# Neural-network predictions for possibly hypothetical materials

ML-DFT-r2SCAN run on Zr (P63/mmc), dilute Mn solute finished: impurity solution energy relative to its pure element = 0.36 eV
ML-r2SCAN+rVV10 run on C (#194), Cr in dilute solid solution finished: impurity solution energy relative to its pure element = 5.00 eV
ML-DFT-r2SCAN run on Ca (Im-3m), dilute Fe solute finished: impurity solution energy relative to its pure element = 1.30 eV
ML-DFT-r2SCAN run on Co (#225), Se in dilute solid solution finished: impurity solution energy relative to its pure element = 1.01 eV